Surrogate-model predictions

When a Ge_Sc substitution next to nickel replacing a scandium atom in C-type Sc2O3 is calculated with ML-predicted HSE06 (remark: shallow levels aren't counted), the -3/-4 transition level relative to the CBM (downward) is 0.21 eV. We ran ML-estimated HSE06 on Mg on Si's site next to a vacancy of Si in α-quartz SiO2 (remark: shallow levels aren't counted) and found that its -2/-4 transition level relative to the CBM (downward) is 1.9 eV. We ran ML-predicted HSE06 on Se substituting for N next to Si in place of one N atom in β-Si3N4 (remark: shallow levels aren't counted) and found that its E_C − ε(+2/0) is 3.16 eV. We ran ML-predicted HSE06 on K on the B sublattice and Sr at a site normally held by B side by side in zinc-blende BAs (remark: shallow levels aren't counted) and found that its depth of the +1/0 level below the CBM is 1.14 eV. When a Ni interstitial beside Mg at a Ge site in α-quartz GeO2 is calculated with ML-estimated HSE06 (remark: shallow levels aren't counted), the E_C − ε(+1/0) is 3.73 eV. When the 1NN complex of a single Ti atom replacing Hf with the Re-on-Hf substitution in monoclinic HfO2 is calculated with ML-HSE06 (remark: shallow levels aren't counted), the transition level below conduction band (-2/-3) is 0.41 eV. We ran estimated HSE06 on the first-neighbour pair formed by one C atom in place of a host O atom and the Zn-on-Sn substitution in rutile SnO2 in P42/mnm (remark: shallow levels aren't counted) and found that its charge transition level (+2/0) below the conduction band minimum is 0.36 eV. We ran ML-predicted HSE06 on an extra Cu atom between lattice sites and a vacancy left by a missing C atom side by side in C in Fd-3m (remark: shallow levels aren't counted) and found that its 0/-1 transition level relative to the CBM (downward) is 2.85 eV.